Neural-network predictions for real and hypothetical materials (not simulated directly)

Q: What does ML-HSE06 + spin-orbit coupling give for the junction between GaP₀.₄₃₇₅As₀.₅₆₂₅ and Al₀.₈₇₅Ga₀.₁₂₅As₀.₄₃₇₅P₀.₅₆₂₅ on GaAs(001) (remark: this method failed a lab check)?
A: The Ec(Al₀.₈₇₅Ga₀.₁₂₅As₀.₄₃₇₅P₀.₅₆₂₅) - Ec(GaAs₀.₅₆₂₅P₀.₄₃₇₅) is -0.3 eV.

Q: What does ML-DFT (r2SCAN) give for melt-quenched amorphous Ta-Hf-Zr-O (cation ratio Ta:Hf:Zr = 43:33:24) (remark: a learned potential made the glass)?
A: The total dielectric constant (electronic + ionic) is 20.

Task: estimate the ML-r2SCAN with HSE06's shift result for melt-quenched amorphous Hf₂₄.₄Al₁₀.₂Sc₃O₄₉.₉N₁₂.₅ (remark: a learned potential made the glass; this method failed a lab check).
Answer: predicted optical band gap Eg from the Tauc plot 4.1 eV

Task: estimate the ML-r2SCAN+rVV10 result for Ca₃O₁₄Ta₃TiTl (R3̄m, #166).
Answer: bulk modulus B 178 GPa

Task: estimate the ML-DFT (r2SCAN) result for Hf4LiN3 (C2/m).
Answer: room-temperature resistivity 51 μΩ·cm

Q: What does ML-r2SCAN+rVV10 give for Al₂CdSe₄ (Pmm2, #25)?
A: The shear elastic modulus is 19 GPa.

Q: What does ML-r2SCAN+rVV10 give for bilayer IrSe2 (remark: this method failed a lab check)?
A: The work of adhesion is 0.61 J m-2.

Task: estimate the ML-DFT (r2SCAN) result for Au₂BaO₂ (I4₁/amd, #141).
Answer: electronic part of the relative permittivity at the r²SCAN level 6.0

Task: estimate the ML-DFT (r2SCAN) result for Ag₂Au₂Ca (I4/mmm, #139).
Answer: shear elastic modulus 18 GPa

Q: What does ML-r2SCAN with HSE06 band edges give for the IrSi/3C-SiC(100) contact (remark: this method failed a lab check)?
A: The electron Schottky barrier is 0.6 eV.

Q: What does ML-DFT (r2SCAN) give for Ir₃Al on an amorphous HfO₂ substrate (remark: a learned potential made the glass; this method failed a lab check)?
A: The WF_eff is 4.4 eV.

Task: estimate the ML-hybrid DFT (HSE06) result for As₂CdO₈Zr (C2/m, #12).
Answer: formation energy from the elements -1.9 eV/atom

Task: estimate the ML-r2SCAN+rVV10 result for amorphous P20Sb12Se68 (remark: a learned potential made the glass).
Answer: energy of formation ΔEf 0.0 eV/atom

Q: What does ML-r2SCAN with HSE06's shift give for melt-quenched amorphous Si₂₁.₂Al₁₈.₈O₃₉N₂₁ (remark: a learned potential made the glass; this method failed a lab check)?
A: The predicted optical band gap Eg from the Tauc plot is 5.3 eV.

Task: estimate the ML-DFT (r2SCAN) result for AsOsS (P2₁, #4).
Answer: predicted E_gap 1.2 eV

Task: estimate the ML model of a learned potential result for melt-quenched amorphous Si-Mg-Sc-O (cation ratio Si:Mg:Sc = 40:35:25).
Answer: ρ_mass 2.9 g/cc

Task: estimate the ML-DFT (r2SCAN) result for the ScRu/Si(100) contact, with interfacial B.
Answer: areal energy density of the interface -0.5 J m-2

Q: What does ML-r2SCAN+rVV10 with HSE06 band edges give for ZrO₂(110) (polar orthorhombic hafnia structure) with a Na(110) overlayer?
A: The electron Schottky barrier is 1.1 eV.

Task: estimate the ML-r2SCAN, quasi-harmonic to first order result for LuGeAsO6 (P312).
Answer: αV/3 at 300 K (r2SCAN) 5 10⁻⁶/K

Task: estimate the ML-DFT (r2SCAN) result for CsTe₄ (P2₁/c, #14).
Answer: κL (avg., isotopically pure, 300 K, r2SCAN-BTE) 0.31 W m⁻¹ K⁻¹

Task: estimate the ML-DFT (r2SCAN) result for Ac₂Ag₂Fe₉Gd₃O₂₂ (C2, #5) (remark: without LO-TO splitting).
Answer: top zone-centre optical mode 682 cm-1

Task: estimate the ML-DFT (r2SCAN) result for AgIrZn₆ (P3̄1m, #162).
Answer: unscreened plasma frequency 5.9 eV

Task: estimate the ML-r2SCAN+rVV10 and HSE06 result for C₃H₃Br₂Cu₂N₃ (P2₁, #4).
Answer: electronic contribution to the dielectric constant 3.5

Q: What does ML-DFT (r2SCAN) give for the (101) surface of Al6In9W5N25 (Pnma)?
A: The γ_surf is 1.4 J m-2.

Q: What does ML-r2SCAN+rVV10 with HSE06 band edges give for tetragonal MoO₂(001) deposited on orthorhombic GeAsSe(001) (remark: this method failed a lab check)?
A: The electron Schottky barrier is 0.6 eV.

Task: estimate the ML-DFT (r2SCAN) result for melt-quenched amorphous Al₁₉Si₁₈.₂Sr₂.₄O₄₆.₅N₁₃.₉ (remark: a learned potential made the glass).
Answer: predicted band gap including tail states 3.5 eV

Task: estimate the ML-r2SCAN+U result for AgMnO₃ (Im3̄, #204).
Answer: bulk modulus B 189 GPa

Q: What does ML-r2SCAN+rVV10 with HSE06 band edges give for the orthorhombic Sb₂Se₃(100)/cubic BP(110) interface?
A: The Ev(Sb₂Se₃) - Ev(BP) is -0.3 eV.

Q: What does ML-DFT (r2SCAN) give for the AlFO (0001) surface (R3̄m, #166)?
A: The sulfur adsorption energy calculated with the r²SCAN functional is 1.9 eV.

Q: What does ML-r2SCAN+rVV10 with HSE06 band edges give for Pnnm FeP2(010) on Pnnm FeP2(101)?
A: The Ev(film) - Ev(substrate) is -0.5 eV.

Task: estimate the ML-DFT (r2SCAN) result for La5GeS4 (I4/m).
Answer: unscreened plasma frequency 4.1 eV

Task: estimate the ML-r2SCAN+rVV10 result for melt-quenched amorphous Si-Al-Zr-O (cation ratio Si:Al:Zr = 56:28:16) (remark: a learned potential made the glass).
Answer: energy of formation ΔEf -3.1 eV/atom